| formula | theory | remark | eWF [eV] |
|---|---|---|---|
| CoSr/HfO2 interface | ML-DFT (r2SCAN) | a learned potential made the glass; this method failed a lab check | 3.26 |
| crystalline Ir3Zr/ZrO2 interface | ML-DFT (r2SCAN) | a learned potential made the glass; this method failed a lab check | 4.37 |
| largely disordered Au3Mo/HfO2 interface | ML-DFT (r2SCAN) | a learned potential made the glass; this method failed a lab check | 4.65 |
| crystalline Ni3Ir on amorphous HfO2 | ML-DFT (r2SCAN) | a learned potential made the glass; this method failed a lab check | 4.76 |
| crystalline Zr3WN4/HfO2 interface | ML-DFT (r2SCAN) | a learned potential made the glass; this method failed a lab check | 3.95 |
| Lu3La/HfO2 interface | ML-DFT (r2SCAN) | a learned potential made the glass; this method failed a lab check | 3.30 |
| Ta3Tl on amorphous HfO2 | ML-DFT (r2SCAN) | a learned potential made the glass; this method failed a lab check | 3.86 |
| Si3Mn/Al2O3 interface | ML-DFT (r2SCAN) | a learned potential made the glass; this method failed a lab check | 4.07 |
| MnZr/HfO2 interface | ML-DFT (r2SCAN) | a learned potential made the glass; this method failed a lab check | 3.50 |
| largely disordered TiSn/HfO2 interface | ML-DFT (r2SCAN) | a learned potential made the glass; this method failed a lab check | 3.73 |
| crystalline AlGa on amorphous ZrO2 with 7 O/nm² between them | ML-DFT (r2SCAN) | a learned potential made the glass; this method failed a lab check | 3.73 |
| crystalline Al3Hf/HfO2 interface, with 4.5 interfacial O atoms per nm² | ML-DFT (r2SCAN) | a learned potential made the glass; this method failed a lab check | 3.55 |
| crystalline NbAlN2 on amorphous HfO2 | ML-DFT (r2SCAN) | a learned potential made the glass; this method failed a lab check | 3.92 |
| largely disordered Ba3Nb/Al2O3 interface | ML-DFT (r2SCAN) | a learned potential made the glass; this method failed a lab check | 3.13 |
| BaRe/SiO2 interface | ML-DFT (r2SCAN) | a learned potential made the glass; this method failed a lab check | 2.80 |
| Cd3Bi on amorphous ZrO2 | ML-DFT (r2SCAN) | a learned potential made the glass; this method failed a lab check | 4.01 |
| Os3Mg/HfO2 interface | ML-DFT (r2SCAN) | a learned potential made the glass; this method failed a lab check | 3.59 |
| crystalline ZrW/Al2O3 interface | ML-DFT (r2SCAN) | a learned potential made the glass; this method failed a lab check | 3.77 |
| crystalline WZrC2/HfO2 interface | ML-DFT (r2SCAN) | a learned potential made the glass; this method failed a lab check | 4.00 |
| crystalline LuC on amorphous Al2O3 | ML-DFT (r2SCAN) | a learned potential made the glass; this method failed a lab check | 3.49 |
| Pt3Ag/Al2O3 interface | ML-DFT (r2SCAN) | a learned potential made the glass; this method failed a lab check | 4.81 |
| Tc3Ni/HfO2 interface | ML-DFT (r2SCAN) | a learned potential made the glass; this method failed a lab check | 4.17 |
| PtTi/Al2O3 interface, with 4.5 interfacial O atoms per nm² | ML-DFT (r2SCAN) | a learned potential made the glass; this method failed a lab check | 4.46 |
| crystalline Nb3Ni/HfO2 interface | ML-DFT (r2SCAN) | a learned potential made the glass; this method failed a lab check | 3.85 |